At the ML-r²SCAN+rVV10 level, the (21̄1̄2) AsSiTe₃ surface (P3̄1m, #162) shows a γ_surf of 0.27 J/m^2.

At the ML-r2SCAN meta-GGA level, the (4 0 1) AgCuHgS₄Si surface (C2/m, #12) shows a γ_surf of 0.28 J/m^2.

At the ML-r2SCAN meta-GGA level, the (0 1 1) BBi₄FGe₅O₁₇ surface (P1, #1) shows a γ_surf of 0.68 J/m^2.

According to ML-r²SCAN+rVV10, the (0001) GaN₉ surface (R3̄, #148) has a γ_surf of 0.11 J/m^2.

At the ML-r2SCAN meta-GGA level, the (131) surface of Y16Si31P (Fmm2) shows a γ_surf of 1.00 J/m^2.

At the ML-r2SCAN meta-GGA level, the (2 0 1) IrLa₄Ni surface (C2/m, #12) shows a γ_surf of 0.62 J/m^2.

At the ML-r²SCAN+rVV10 level, the (2 3 0) Al₁₀Li₅N₂₀P₃Ta₂ surface (Pmn2₁, #31) shows a γ_surf of 2.13 J/m^2.

According to ML-r2SCAN meta-GGA, the (0 0 1) CuNa₂O₈S₂ surface (P1̄, #2) has a γ_surf of 0.22 J/m^2.